Within ML-r²SCAN, La3Pt2Zn4 (space group C2/m) is found to have an intraband plasma frequency of 3.69 eV.
Within ML-r²SCAN, NdNb12 (space group P-6) is found to have an intraband plasma frequency of 3.22 eV.
V4CrAl3 (space group Pmmm) was studied in ML-r²SCAN, where its intraband plasma frequency equals 2.41 eV.
Pt2ZnAl3 (space group P4/mmm) was studied in ML-r²SCAN, where its intraband plasma frequency equals 6.35 eV.